Estimates for ideal, clean interfaces

estimated r2SCAN+rVV10 run on Al-ended Ti3AlC2 (0001)/Nb (110) interface (remark: this method has passed no lab check, and failed one on pairs that react) finished: work of separation = 3.9 J m-2
estimated r2SCAN+rVV10 run on cubic TaC (100) on an orthorhombic TlI (001) substrate (remark: this method failed a lab check: work of separation) finished: work of separation = 0.7 J m-2
estimated r2SCAN+rVV10 run on NaTaO3 (010)/Ca (001) interface (remark: this method failed a lab check: a work of adhesion's change between two substrates) finished: work of separation = 1 J m-2
estimated r2SCAN+rVV10 run on tetragonal CuAu (001) on a tetragonal Pd4Se (100) substrate finished: work of separation = 3.9 J m-2
estimated r2SCAN+rVV10 run on Fm-3m LaS(100) on Fd-3m YNi2(100) finished: work of separation = 1.7 J m-2
estimated r2SCAN+rVV10 run on β-PbF2 (111) on a scheelite-type CaZnF4 (112) substrate finished: work of separation = 0.7 J m-2
estimated r2SCAN+rVV10 run on hexagonal WC (11-20) on a bcc Na (100) substrate finished: work of separation = 1.5 J m-2
estimated r2SCAN+rVV10 run on Cmce P(010) on I-42d SiO2(101) finished: work of separation = 1 J m-2
estimated r2SCAN+rVV10 run on 4H-structured SiC (11−20)/Pt (001) interface (remark: this method failed its lab check) finished: work of separation = 4 J m-2
estimated r2SCAN+rVV10 run on cubic V3Sn (100) on a rhombohedral KYS2 (0001) substrate (remark: this method failed a lab check: work of separation) finished: work of separation = 0.3 J m-2
estimated r2SCAN+rVV10 run on cubic LaMg2 (110) on a B20 PdGa (110) substrate finished: work of separation = 2.9 J m-2
estimated r2SCAN+rVV10 run on GaN (10−10)/Ga (010) interface (remark: this method failed its lab check) finished: work of separation = 2 J m-2